Estimates from a network trained on simulations for known or invented materials (not first-principles results).

With ML-r²SCAN, we obtain for Ru2Cu (space group #139) a permittivity at 633 nm (ε2) of 45.3.
With ML-r²SCAN, we obtain for Au4Cu4Fe (space group #87) a permittivity at 633 nm (ε2) of 18.3.